Surrogate-model predictions

Calculations on hexagonal CuAlO$_2$(10$\bar{1}$0) on SrHfO$_3$(010) with ML-r²SCAN+rVV10 yield a work of separation of 1.12 J/m².
Calculations on NbSe$_2$(0001) on TiAl$_3$(001) with ML-r²SCAN+rVV10 yield a work of separation of 2 J/m².
With ML-r²SCAN+rVV10, we obtain for Cr$_2$AlC(10$\bar{1}$0) on Sb(0001) a work of separation of 0.86 J/m².
With ML-r²SCAN+rVV10, we obtain for V$_8$N(100) on PdCoO$_2$(01$\bar{1}$2) a work of separation of 4.37 J/m².